The following values are all machine-learning estimates of the named functional's results, rather than calculations or measurements. Some random noise has been added.

In this work, the interstitial binding energy (relative to the existing neutral cluster and a distant neutral interstitial, positive if bound) for a single Ge4V defect in diamond cubic Si (Fd-3m) with a single scandium interstitial attached at the ML-predicted HSE06 level is 2.81 eV.
Within ML-predicted HSE06, the binding energy (positive if they attract) (between neutral defects) for a pair made of germanium-site sulfur and an aluminum interstitial defect (S_Ge–Al_i) in zinc-blende SiGe (chemically ordered alloy) comes to 2.66 eV.
The short answer is that the ML-predicted HSE06 interstitial trapping energy for a dopant-vacancy complex of composition Bi4V in silicon-I after capturing cobalt at an interstitial site (remark: all defects neutral) is 0.90 eV.
We consider a monovacancy with one Be and three S substituted in its first shell in Ge, for which the ML-predicted HSE06 overall cluster binding energy (all species neutral, positive when more stable than the fully separated parts) is 7.2 eV.
Our ML-predicted HSE06 estimate of the interstitial detachment energy (cost of moving the added interstitial far from the cluster, all species neutral) for interstitial chromium added to a vacancy whose nearest neighbours include four Sn in Ge (germanium) is 2.0 eV.
